ML estimates for materials that may not exist.

1. interface between Ag (001) and B-terminated ScB2 (11−21): ML-r2SCAN+rVV10 (remark: this method failed a lab check) work of separation 2.5 J/m²
2. monoclinic Hf5Zr5Nb4N20(100) slab [Cm, No. 8]: ML-r2SCAN ionization energy 5.0 eV
3. CaTiO3 (001) covered by GeSe (001): ML-r2SCAN+rVV10 with HSE06 band edges valence band offset Ev(GeSe) − Ev(CaTiO3) 2.9 eV
4. tetragonal MgAu4Al3(100) slab [I4/mmm, No. 139]: ML-r2SCAN surface energy σ 0.8 J/m²
5. FeCo (110)/CaGa2As2 (11-20) interface: ML-r2SCAN+rVV10 (remark: this method failed a lab check) work of separation 2.2 J/m²
6. W2MnCoB2 [Pmc21], (110) surface: ML-r2SCAN surface energy σ 3.3 J/m²
7. monolayer Sb2Te3 supported on Cu3Au (111): ML-r2SCAN+rVV10 unrelaxed work of adhesion 1.0 J/m²
8. hexagonal Si3N4 (11-20)/ZnSb (001) interface: ML-r2SCAN+rVV10 (remark: this method failed a lab check) work of separation 1.7 J/m²
9. cubic ordered ZnSe0.25S0.75(331) slab [P-43m, No. 215]: ML-r2SCAN+rVV10 surface energy σ 0.8 J/m²
10. AsOF3 [P21/c], (001) surface, from the bulk band edges: ML-HSE06 ionization energy 11.3 eV
11. monoclinic K2ZnP5O15 [P2_1/m, No. 11]: ML-HSE06 predicted band gap 0.2 eV
12. orthorhombic CuPtSnO4 [Pmc2_1, No. 26]: ML-r2SCAN+U bulk modulus K 166 GPa
13. trigonal Rb3Yb2GaF9 [P-3m1, No. 164]: ML-r2SCAN E_f -3.3 eV per atom
14. hexagonal Ni2Hf3S8 [P6_3mc, No. 186]: ML-r2SCANh electronic dielectric constant 8
15. triclinic Rh7PdAs8(-111) slab [P-1, No. 2]: ML-RPBE RPBE-calculated oxygen adsorption energy ΔE_O* 1.1 eV
16. monoclinic RbLiZrSe3 [P2_1/m, No. 11]: ML-r2SCAN+rVV10 electron effective mass m* 0.9 m_e
17. BaZr0.25Ge0.75O3/SrHf0.5Sn0.5O3, pseudomorphic on KTaO3(001): an ML model of a dielectric-dependent hybrid + SOC (remark: this method failed a lab check) valence band offset Ev(BaZr0.25Ge0.75O3) − Ev(SrHf0.5Sn0.5O3) 0.6 eV
18. Ru(0001) on Cu2O(111) (cuprite structure): ML-r2SCAN+rVV10 with HSE06 band edges n-SBH 1.0 eV
19. monoclinic Sr2EuSO6 [P2_1/c, No. 14]: ML-r2SCAN+U effective mass (holes) 19 m_e
20. a-Y<sub>2</sub>O<sub>3</sub>-HfO<sub>2</sub>-Lu<sub>2</sub>O<sub>3</sub> (molar ratio 42.7:38.7:18.5): ML-r2SCAN (remark: a learned potential made the glass) static dielectric constant ε0 18
21. triclinic Rb8TcPoAs6 [P-1, No. 2]: ML-r2SCAN electron effective mass m* 4 m_e
22. tetragonal ZnTiWO6(001) slab [P-42_1m, No. 113]: ML-r2SCAN ionization energy 7.1 eV
23. interface between Pb (111) and RhSi (001): ML-r2SCAN+rVV10 (remark: this method failed a lab check) work of separation 1.4 J/m²
24. Y3Ta on top of a-HfO2: ML-r2SCAN (remark: a learned potential made the glass) unrelaxed W_sep 3.8 J/m²